# Learned estimates of DFT results for real and hypothetical materials

crystal & symmetry & system & theory & remark & result \\
\hline
SrNiIn & Pnma & - & ML-r2SCAN meta-GGA & - & plasma energy ħω_p 3.35 eV \\
Na$_3$BO$_3$ (sodium orthoborate) & P2$_1$/c & - & ML-r2SCAN meta-GGA & - & hole effective mass 11.7 m₀ \\
Be2GeO4 & Pmn21 & (011) surface & an ML model of the study of adsorption in HSE06+D4 (starting from r²SCAN's structures) & - & E$_{ads}$ of NH$_3$ (HSE06+D4) -1.68 eV \\
orthorhombic LaYO$_3$(001) with a Cu3Au-type NbIr$_3$(100) overlayer & - & - & ML-r²SCAN+rVV10 & this method failed a lab check & work of separation per unit area 2.61 J/m^2 \\
Mg$_3$GeTe$_2$ & Immm & - & ML-r²SCAN+rVV10 & - & estimated band gap 0.00 eV \\
Ba$_7$Ti$_{15}$Sn$_3$Ge$_3$O$_{49}$ & Imm2 & - & ML-PBE0 & - & total (electronic + ionic) dielectric constant 28.9 \\
YIr$_4$Bi$_{12}$ & Im-3 & - & ML-r²SCAN+rVV10 & - & estimated band gap 0.00 eV \\
Mg2PtO4 & P4322 & (210) surface & ML-r²SCAN+rVV10 & - & surface formation energy 2.06 J/m^2 \\
Co(0001)/CaMoO$_4$(001) interface & - & - & ML-r²SCAN+rVV10 & this method failed a lab check & interface separation energy 0.88 J/m^2 \\
non-crystalline 28.8K$_2$O–56.1SiO$_2$–15.1B$_2$O$_3$ (mol%) & - & - & ML-r²SCAN with HSE06's shift & a learned potential made the glass; this method failed a lab check & estimated band gap energy by the Tauc method 6.03 eV \\
Sr$_2$ZnAl$_3$ & Pmm2 & - & ML-r2SCAN meta-GGA & - & plasma energy ħω_p 4.16 eV \\
YMn6VSi2B4 & R3m & - & ML-r2SCAN meta-GGA & - & estimated band gap 0.00 eV \\